{"formula": "La4Y20Rh6O45", "sg": "Pmmm", "xc": "ML-r2SCAN0", "remark": "without LO-TO splitting", "ω_max(Γ) [1/cm]": 716}
{"formula": "Ca3MnIrO6", "sg": "P-1, No. 2", "xc": "ML-r2SCAN+U", "remark": "without LO-TO splitting", "ω_max(Γ) [1/cm]": 664}
{"formula": "Ca3HgTi4O12", "sg": "P42212, No. 94", "xc": "ML-r2SCANh", "remark": "without LO-TO splitting", "ω_max(Γ) [1/cm]": 836}
{"formula": "Ba3TeO6", "sg": "R-3, No. 148", "xc": "ML-r²SCAN", "remark": "without LO-TO splitting", "ω_max(Γ) [1/cm]": 691}
{"formula": "RbHf3ZnF15", "sg": "Pbcm, No. 57", "xc": "ML-r²SCAN", "remark": "without LO-TO splitting", "ω_max(Γ) [1/cm]": 656}
{"formula": "V5Cr2Ni2O14", "sg": "R-3m", "xc": "ML-r2SCAN+U", "remark": "without LO-TO splitting", "ω_max(Γ) [1/cm]": 729}
{"formula": "BaO2", "sg": "I4/mmm, No. 139", "xc": "ML-PBE0", "remark": "without LO-TO splitting", "ω_max(Γ) [1/cm]": 963}
{"formula": "CdNiF6", "sg": "P-1, No. 2", "xc": "ML-r2SCAN+U", "remark": "without LO-TO splitting", "ω_max(Γ) [1/cm]": 650}